1. amorphous Hf39Te41Se20: ML-r2SCAN+rVV10 (remark: a learned potential made the glass) mass density 8.42 g/cm^3
2. Te2Pt7 (P-31m), (0001) surface: ML-DFT-r2SCAN energy of oxygen adsorption with the regularized-restored SCAN (r²SCAN) functional 2.13 eV
3. Ti2CCl2–1L MoSi2N4 interface: ML-r2SCAN+rVV10 energy per unit area to separate the interface into unrelaxed slabs 0.29 J/m²
4. Al with Sc in solid solution (800 K): ML-DFT-r2SCAN grain boundary segregation free energy -0.36 eV
5. a-SiO2/a-HfO2 interface with CsO_x interlayer: ML-DFT-r2SCAN (remark: a learned potential made the glass; this method failed a lab check; the HfO2 is largely crystalline) Vt shift -2.185 V
6. Sr0.5Pb0.5SnO3/K0.5Na0.5NbO3 heterojunction, strained to CaZrO3 (001): an ML model of a dielectric-dependent hybrid + SOC (remark: this method failed a lab check) valence-band edge of Sr0.5Pb0.5SnO3 above that of K0.5Na0.5NbO3 0.36 eV
7. CsHoMnSe3 (Cmcm): ML-r2SCAN+rVV10 shear modulus μ 17.7 GPa
8. Nb3MnGa2C2 (P3m1): ML-DFT-r2SCAN Drude plasma energy ħΩ_p 3.22 eV
9. Ni3Sn4 (001) deposited on NdSe2 (100): ML-r2SCAN+rVV10 (remark: this method failed a lab check) W_sep 0.88 J/m²
10. Ba2ClH2IO2 (P3m1): ML-DFT-r2SCAN CBM effective mass 0.43 mₑ
11. MnH2CPO6 (C2/m): ML-r2SCAN+U shear modulus μ 22.3 GPa
12. CoRu7Sn8 (P-1): ML-DFT-r2SCAN (remark: without LO-TO splitting) highest Γ-point phonon frequency 248 cm^-1